Surrogate-model predictions

Calculations on orthorhombic LaInO₃(100) deposited on cubic MgAl₂O₄(110) with surrogate r2SCAN+rVV10 yield a work of separation of 2.8 J/m2.
Calculations on Fm-3m ThGe(100) on Pm-3m BaZrO3(100) with surrogate r2SCAN+rVV10 (remark: this method failed a lab check: work of separation) yield a work of separation of 1.7 J/m2.
Calculations on tetragonal MgSiAs₂(110) deposited on cubic CaO(100) with surrogate r2SCAN+rVV10 yield a work of separation of 0.5 J/m2.
Calculations on cubic HfN(100) deposited on hexagonal Hf(0001) with surrogate r2SCAN+rVV10 yield a work of separation of 3 J/m2.
With surrogate r2SCAN+rVV10, we obtain for trigonal ZrTe₂(0001) deposited on trigonal HfTe₂(0001) a work of separation of 0.3 J/m2.
Calculations on tetragonal Sn(110) deposited on tetragonal In(110) with surrogate r2SCAN+rVV10 yield a work of separation of 1.1 J/m2.
With surrogate r2SCAN+rVV10, we obtain for hexagonal Ru(10-11) deposited on cubic YbHg(111) a work of separation of 2.9 J/m2.
With surrogate r2SCAN+rVV10, we obtain for tetragonal Mo₃B₂(201) deposited on cubic ZnTe(110) (remark: this method failed a lab check: work of separation) a work of separation of 1.6 J/m2.
With surrogate r2SCAN+rVV10, we obtain for the shcherbinaite-type V₂O₅(001)/Rh(111) interface (remark: this method failed a lab check: a work of adhesion's change between two substrates) a work of separation of 1 J/m2.
Calculations on orthorhombic TiGe₂(111) deposited on orthorhombic SrN₆(011) with surrogate r2SCAN+rVV10 (remark: this method failed a lab check: work of separation) yield a work of separation of 0.4 J/m2.
With surrogate r2SCAN+rVV10, we obtain for cubic HfC(100) deposited on cubic HfRu(100) a work of separation of 5.2 J/m2.
Calculations on Fm-3m Au(111) on Fm-3m Cu(100) with surrogate r2SCAN+rVV10 yield a work of separation of 3 J/m2.
With surrogate r2SCAN+rVV10, we obtain for orthorhombic Zr₂Se(100) deposited on cubic ZrB₁₂(110) a work of separation of 2.8 J/m2.
Calculations on hexagonal Nb₂AlC(0001) deposited on orthorhombic Ag₂SiO₃(001) with surrogate r2SCAN+rVV10 (remark: this method failed a lab check: work of separation) yield a work of separation of 3.6 J/m2.
With surrogate r2SCAN+rVV10, we obtain for P63/mcm Sc5Ge3(0001) on P63/mmc Ta2AlC(0001) a work of separation of 3.8 J/m2.
With surrogate r2SCAN+rVV10, we obtain for the zircon-type HfSiO₄(100)/Os(0001) interface (remark: this method failed a lab check: a work of adhesion's change between two substrates) a work of separation of 1.1 J/m2.